crystal & symmetry & functional & solar absorptance of an opaque sample [%] \\
\hline
V$_2$Co$_2$In & Cmmm & ML-DFT-r2SCAN & 41 \\
Zr$_5$ScTiAl$_4$V$_2$Rh$_3$ & I-4 & ML-DFT-r2SCAN & 43 \\
Ca$_2$Mg$_{12}$Pd$_9$Pt$_8$ & P-43m & ML-DFT-r2SCAN & 32 \\
Mn$_2$Mg$_4$Ta$_3$ & P2/m & ML-DFT-r2SCAN & 36 \\
Y$_9$Ti$_3$SbP$_7$ & Pmmn & ML-DFT-r2SCAN & 57 \\
CaNi$_6$As$_4$ & P-6m2 & ML-DFT-r2SCAN & 45 \\
Ba$_2$MgOsO$_6$ & P-3m1 & ML-r2SCAN+U & 83 \\
Ba6Ho2In3Cu4Ge4Ru6 & Cm & ML-DFT-r2SCAN & 49 \\